Estimated by a model fitted to DFT

crystal, functional, work of separation [J/m²]
MgF2 (101) [P42/mnm] on a BaMoO4 (101) [I41/a] substrate, ML-r²SCAN+rVV10, 0.65